Machine-learning estimates, not calculations

ML-estimated DFT-HSE06 predicts that Be substituting for Al paired with Zn substituting for Al in alpha-Al₂O₃ in R3̄c has an E_bind for (Be_Al-Zn_Al)¹⁻ formed from Be_Al⁰ + Zn_Al¹⁻ (energy cost of separating the pair) of 0.27 eV.
ML-DFT-HSE06 gives Ca on Si's site next to Zr on C's site in 4H-SiC in P63mc an E_bind for (Ca_Si-Zr_C)⁰ formed from Ca_Si¹⁻ + Zr_C¹⁺ (energy cost of separating the pair) of 2.57 eV.